# Estimates from a network trained on simulations for materials that may not exist (not first-principles results)

With ML-r2SCAN+rVV10 with HSE06 band edges, we obtain for a vacancy on the Ag sublattice in AgScSnSeS2 [Cmcm, No. 63] (growth conditions giving the lowest defect formation energy) (remark: further charges may be stable) an E_form (E_F at midgap) of -0.14 eV. With ML-PBEsol + spin-orbit coupling, we obtain for TmV2Te2 [C2/m, No. 12] a bulk resistivity at room temperature of 135 uOhm cm. Calculations on a Na2Al3Ga5I12Cl8(1 0 0) slab [P2_1, No. 4] with ML-r²SCAN yield an ionization potential of 6.63 eV. With an ML model of a dielectric-dependent hybrid + spin-orbit coupling, we obtain for the junction between β-(InxGa1−x)2O3 (x = 0.25) and β-AlInxGa1−xO3 (x = 0.5) on a (010) β-Al0.75Ga1.25O3 substrate (remark: this method failed a lab check) a valence-band edge of β-In0.5Ga1.5O3 above that of β-AlIn0.5Ga0.5O3 of 0.10 eV.